Machine-learning estimates, not calculations

ML-predicted HSE06 gives the Co_i defect with a single Pt atom replacing Si as its nearest neighbour in silicon an energy gain upon Pt_Si(-1) + Co_i(+1) → Pt_Si–Co_i(0) of 0.99 eV.
ML-HSE06 predicts that Ga on the N sublattice in the first coordination shell of B occupying one Si site in β-Si3N4 has a fixed-charge binding energy for B_Si(-1) + Ga_N(+2) → B_Si–Ga_N(+1) of 3.27 eV.
ML-estimated HSE06 predicts that a single La atom replacing Hf in the first coordination shell of one Ni atom in an interstitial position in monoclinic HfO2 has a binding energy associated with La_Hf(-1) + Ni_i(-2) → La_Hf–Ni_i(-3) of 0.09 eV.
surrogate HSE06 predicts that a nearest-neighbor pair of an extra, interstitial Fe atom and an As_Si substitution in 4H-SiC has a defect-pair binding energy for As_Si(+1) + Fe_i(0) → As_Si–Fe_i(+1) of 0.05 eV.
ML-estimated HSE06 gives the Cl_Ge-Ga_Ge complex in diamond-cubic Ge a binding energy (positive if they attract) (Cl_Ge(+1) + Ga_Ge(-1) → Cl_Ge–Ga_Ge(0)) of 1.03 eV.
ML-HSE06 gives Sn substituting for Al paired with the Al vacancy in wurtzite AlN a binding energy (positive if they attract) (Sn_Al(+1) + v_Al(-1) → Sn_Al–v_Al(0)) of 1.05 eV.
surrogate HSE06 gives substitutional La on the Hf sublattice beside Ag in place of one Hf atom in Hf0.5Zr0.5O2 in hafnia's polar orthorhombic form, with Hf and Zr in alternate (001) planes a stabilization energy of the pair in Ag_Hf(0) + La_Hf(-1) → Ag_Hf–La_Hf(-1) of 0.74 eV.
surrogate HSE06 predicts that Y on Zn's site next to interstitial O in sphalerite (ZnS) has a complex binding energy for total charge +1 of 0.52 eV.
estimated HSE06 gives the first-neighbour pair formed by one S atom in place of a host O atom and the Cu interstitial in cubic In2O3 a complex binding energy for total charge +7 of -2.37 eV.
ML-estimated HSE06 predicts that a nearest-neighbor pair of a Be_i interstitial and Nb substituting for Ga in hexagonal GaN has a binding energy (positive if they attract) (Nb_Ga(0) + Be_i(+2) + 2 e⁻ → Nb_Ga–Be_i(0)) of 0.81 eV.
ML-predicted HSE06 predicts that a complex of Sc at an interstitial site and Sn on the Sc sublattice at nearest-neighbour separation in cubic Sc2O3 (Ia-3) has an association energy for Sn_Sc(-1) + Sc_i(+2) → Sn_Sc–Sc_i(+1) of 1.53 eV.
surrogate HSE06 gives Hf on Ga's site next to Na on Ga's site in zinc-blende GaP an equilibrium binding energy at the conduction band's bottom of 0.75 eV.
ML-predicted HSE06 gives substitutional As on the O sublattice next to Na on the Ti site in rutile TiO2 (P42/mnm) a complex binding energy for total charge 0 of 1.1 eV.
ML-HSE06 gives the 1NN complex of F on the S sublattice with the H_i defect in bulk 2H-WS2 a charge-conserving binding energy for F_S(0) + H_i(0) → F_S–H_i(0) of 1.37 eV.
estimated HSE06 predicts that a nearest-neighbor pair of a Be interstitial and Sb on the Zn site in wurtzite ZnO has a charge-neutral pair binding energy of 0.12 eV.
surrogate HSE06 predicts that a complex of an extra, interstitial Cl atom and a H interstitial in theta-Al2O3 has a binding energy (attraction positive) for Cl_i(+1) + H_i(+1) → Cl_i–H_i(+2) of -0.11 eV.
ML-estimated HSE06 gives the F interstitial in the first coordination shell of Ti on the Ga sublattice in InGaZnO4 (P2/m) (an ordered alloy) a binding energy with the Fermi level at the valence band's top of -0.14 eV.
ML-estimated HSE06 predicts that the first-neighbour pair formed by an interstitial Na atom and one Nb atom in place of a host Sn atom in cassiterite (SnO2) has a binding energy for Nb_Sn(+1) + Na_i(+1) → Nb_Sn–Na_i(+2) of -0.25 eV.
ML-HSE06 gives a single C interstitial immediately neighbouring a single Fe atom replacing Mo in molybdenite (MoS2) (P63/mmc) a binding energy of the +1 complex of 0.33 eV.
surrogate HSE06 predicts that the S_O substitutional defect next to the B-on-Mg substitution in MgO (Fm-3m) has a binding energy (positive if they attract) (Fermi level at the conduction band's bottom) of 1.7 eV.
ML-HSE06 gives an extra H atom between lattice sites paired with Ca at a site normally held by Si at nearest-neighbour distance in α-quartz SiO2 a pair binding energy (Ca_Si(-2) + H_i(-1) → Ca_Si–H_i(-3)) of -1.11 eV.
ML-HSE06 gives B on Zr's site next to interstitial Be in monoclinic ZrO2 (P21/c) a pair binding energy (B_Zr(0) + Be_i(+2) → B_Zr–Be_i(+2)) of 1.39 eV.
ML-estimated HSE06 predicts that Mn on Ca's site next to Sr on Ca's site in cubic CaF2 has a complex binding energy for total charge +2 of 0.21 eV.
surrogate HSE06 gives the S_Te-F_i pair in zinc-blende CdTe (F-43m) a binding energy evaluated at the valence band's top of 0.31 eV.
surrogate HSE06 gives an O atom at an interstitial site beside interstitial Ni in bulk hexagonal BN a binding energy (positive if they attract) (between neutral defects) of 2.28 eV.
surrogate HSE06 gives B on the Si sublattice next to Sr at a site normally held by Si in Si2N2O (Cmc21) a binding energy of the -2 complex of 0.43 eV.
ML-predicted HSE06 gives I on O's site next to Sn on Ga's site in beta-Ga2O3 (C2/m) a binding energy evaluated at the conduction band's bottom of -0.77 eV.
ML-predicted HSE06 predicts that one Ga atom in place of a host Cu atom adjacent to the Ba-on-Cu substitution in cuprite Cu2O has a binding energy of the neutral pair of 0.14 eV.
ML-estimated HSE06 predicts that the C_Si-Pd_Si pair in SiGe, ordered as zinc blende (the real alloy is random) has a E_B (neutral) of 0.22 eV.
ML-HSE06 predicts that Ga on the In sublattice immediately neighbouring the H interstitial in zinc-blende InP has a binding energy (positive if they attract) (between neutral defects) of 0.24 eV.
surrogate HSE06 predicts that the Be_Y-Hf_Y pair in bixbyite Y2O3 has a binding energy (Fermi level at mid-gap) of 0.5 eV.
ML-HSE06 gives one Mg atom in place of a host Ga atom directly beside the Ge-on-In substitution in CuAu-I ordered InGaAs2 (an ordered alloy) a binding energy (Fermi level at mid-gap) of 0.33 eV.